Calculated results with some random noise added

compound	space group	system	method	remark	result
monoclinic HfO2	-	Sr substituting for Hf	approximate HSE06	the host may rearrange around Sr_Hf(0)	(0/-2) level measured from the valence band maximum 1.38 eV
wurtzite GaN	-	complex of lithium at a gallium site and scandium replacing a gallium atom	approximate HSE06	-	binding energy (positive if they attract) (between neutral defects) -0.49 eV
monoclinic ZrO2	-	nearest-neighbour pair of an empty Zr lattice site and substitutional Hf on the Zr site	approximate HSE06	Hf_Zr–v_Zr can rearrange into a lower defect; v_Zr can rearrange into a lower defect	energy released by the reaction Hf_Zr(0) + v_Zr(-4) → Hf_Zr–v_Zr(-4) -0.18 eV
silicon	-	substitutional P on the Si sublattice next to an extra, interstitial Si atom	approximate HSE06	P_Si–Si_i(0) has rearranged away from the named sites; P_Si–Si_i(-1) has rearranged away from the named sites	transition level above valence band (0/-1) 0.44 eV
TiO2	P42/mnm	diffusing Ge interstitials with charge +4, rutile	approximate r2SCAN	The test that the top is a first-order saddle didn't settle	migration barrier (along [0 0 1]) 0.15 eV
α-quartz GeO2	-	N on O's site next to a vacancy of O	approximate HSE06	N_O–v_O(-1) has rearranged away from the named sites	binding energy of the pair in charge state -1 0.4 eV
Hf0.5Zr0.5O2 in hafnia's polar orthorhombic form, with Hf and Zr in alternate (001) planes	-	one Ga atom in place of a host Hf atom and one F atom in place of a host O atom side by side	approximate HSE06	-	binding energy of the 0 complex 0.75 eV
wurtzite ZnO	P63mc	chlorine in place of one oxygen atom beside aluminum replacing a zinc atom	approximate HSE06	-	binding energy in the neutral charge state -0.62 eV